Approximate values from a learned model for possibly hypothetical materials (not calculations)

ML-hybrid DFT (HSE06) run on CdZn3Se4 (space group Amm2), (031) surface, from the bulk band edges finished: ionization energy = 6.2 eV
ML-r2SCAN with HSE06 band edges run on LaGe deposited on AlGaN2(0001) (remark: this method failed a lab check) finished: electron barrier = 0.8 eV
ML-r2SCAN+rVV10 with HSE06 band edges run on V(110) on Hf-terminated SrHfO3(010) finished: electron barrier = 1.7 eV
ML-r2SCAN with HSE06 band edges run on Ga2O3 (space group C2/m), H interstitial (H_i), under the most favorable growth conditions for the defect (remark: further charges may be stable) finished: formation energy with Fermi level in mid gap = 0.0 eV